Estimates, from a fitted model

Columns: ML-estimated average volume per atom [Å³ per atom]; ML-estimated bulk modulus [GPa]
Ba5Sc8Zn4O21 (barium scandium zinc oxide) 13.30 130
ZrRu0.85Ag0.15P 15.51 184
FeH6Zr2C6Cl6O9 16.13 17.4
BiPdS0.98N0.02 20.9 84
intermetallic Ca2AlNi2 20.1 64
LiFePb2O6 (lithium iron lead oxide) 11.85 134
intermetallic Ca3Zr5 28.4 47.1
intermetallic ErPt 20.9 123
Ce4Te2O11 14.72 115
TaMnGe 14.69 183
CsEu2RuO6 15.38 92
Immm N2PdGe2 13.91 102
ZrGe2Sn (No. 225) 19.74 96
ZrAg3 18.08 109
Na3GdMn3As3S15 23.1 30.6
Na6Be3Si6S2O24 11.77 69
CrGeO3 11.15 131
Sr3GdInS6 (strontium gadolinium indium sulfide) 24.3 57
ErTiFe11F (erbium titanium iron fluoride) 13.24 138
Ag2LiBiO4 (silver lithium bismuth oxide) 13.96 81
P-1 Y2MnTe2Pt2O14 12.42 141
Sm2Zr3N6 (samarium zirconium nitride) (No. 12) 14.07 170
YCd4Al3O10 (yttrium cadmium aluminum oxide) 12.43 146
Li3ErSi2O7 11.10 93